Estimates, from a fitted model

# ML-estimated band gap [eV]; ML-estimated low-frequency dielectric constant
Bi0.32Sb1.68Se3: 0.97 96
KAg2AsSe4 (I-42m): 1.76 11.3
WLiCsO4: 5.15 6.0
Al0.1Cd0.76Sb0.24Te0.9: 1.17 14.7
Ba2As0.82Bi1.18Se5: 1.10 39.8
RePCBr8O3: 1.84 5.3
SnSr6P3I5: 1.71 11.7
Ca2H3TaO6: 4.93 13.1
AlTl2InTe4: 1.05 25.4
BaFe1.98Pd0.02As2: 0.30 21.6
Fe2Lu2Tm2O9: 2.19 17.0
CuIn3Ta3Sr7O20: 2.85 21.8
Ag2KPO4: 3.16 9.0
AsCl4.7Br0.3: 2.93 4.64
WSe1.94S0.06: 1.61 12.4
Bi2S0.7Se2.3: 0.43 93
EuN3O: 2.40 10.2
Zn3Al2O6 (Cc): 4.10 8.1
Mg0.81Mn0.19SiN2: 4.38 9.6
Mo2BiErO9: 2.83 19.3
As0.94Y0.06: 0.68 23.1
Dy2Ba3As4Se16 (Pbcn): 1.52 13.8
Pd0.8Pt0.2S: 0.91 15.8
FeBaGe4O10: 2.93 9.4
Nd0.97Pr0.03Mn2O5: 1.56 19.9
Cs2Zn3B16O28: 6.09 5.6
Ge0.1Te0.2Pb0.9Se0.8: 0.25 306
Ag2ZnSiTe4: 1.60 10.4
Ga1.96Sn0.04O3: 4.95 11.5
Br0.3Cl0.7: 2.62 3.85
Sb0.03Fe0.97Co2S4: 0.27 16.8
Dy2Se2.82S0.18: 1.93 18.7